Machine-learning estimates for real and hypothetical materials.

germanium(II) telluride (GeTe) [Pnma, #62], As$_{Te}$ center, in the growth environment that most promotes this defect | ML-r²SCAN+rVV10 with HSE06 band edges (remark: further charges may be stable) | defect formation enthalpy with the Fermi energy at midgap 0.21 eV
C$_6$H$_8$CaN$_2$O$_8$S$_2$ [P$\bar{1}$, #2], Sn$_{H}$ center, in the growth environment that most promotes this defect | ML-r²SCAN with HSE06 band edges (remark: further charges may be stable) | defect formation enthalpy with the Fermi energy at midgap 2.60 eV